Surrogate-model predictions

Crystal; Method; Remark; Work of separation [J/m²]
Fddd Ag2SO4(001) on Immm CsS(010); ML-r²SCAN+rVV10; -; 0.75
Zr2N2S(0001) on Ag2GeS3(100); ML-r²SCAN+rVV10; -; 0.55
Na(110) on MgRh2O4(100); ML-r²SCAN+rVV10; this method failed a lab check: work of separation; 3.13
Fm-3m Au(100) on Fm-3m Pb(100); ML-r²SCAN+rVV10; -; 1.8
I-42d AgAlSe2(101) on F-43m CuI(100); ML-r²SCAN+rVV10; -; 0.41
Fe3Al(110) on BAs(110); ML-r²SCAN+rVV10; this method failed a lab check: work of separation; 2.46
Pm-3m KZnF3(110) on Fm-3m HoN(100); ML-r²SCAN+rVV10; -; 1.05
HfB12(100) on BaTiF6(10-10); ML-r²SCAN+rVV10; this method failed a lab check: work of separation; 0.81
Ca3PN(100) on LaVO4(010); ML-r²SCAN+rVV10; -; 1.09
WC(10-10) on MgGeAs2(110); ML-r²SCAN+rVV10; this method failed a lab check: work of separation; 1.64
HfSi2(001) on Mo3B2(100); ML-r²SCAN+rVV10; -; 4.48
R-3m Ba2NF(01-12) on Fm-3m MgO(100); ML-r²SCAN+rVV10; -; 0.22
Fm-3m Ir2P(111) on R-3m CdCN2(01-12); ML-r²SCAN+rVV10; this method failed a lab check: work of separation; 1.11
Ni3Se2(11-20) on Cu2O(110); ML-r²SCAN+rVV10; this method failed a lab check: work of separation; 2.33
MoB(110) (α-MoB structure)–Ni(111) interface; ML-r²SCAN+rVV10; this method has passed no lab check, and failed one on pairs that react; 4.25
Pd3P2S8(0001) on Ge2ON2(100); ML-r²SCAN+rVV10; -; 1.15